Crystal & Symmetry & Method & Compression modulus [GPa] \\
\hline
Ho2OsB6 & Pbca & ML-r2SCAN & 220 \\
orthorhombic KCa₈Cu₇F₃₂ & Cmmm & ML-r²SCAN+U & 79 \\